Surrogate-model predictions

Crystal; Method; Work of separation [J/m²]
I4/mmm TiGa₃ (101)/P6/mmm FeSn (101̄0) interface; surrogate r²SCAN+rVV10; 2.32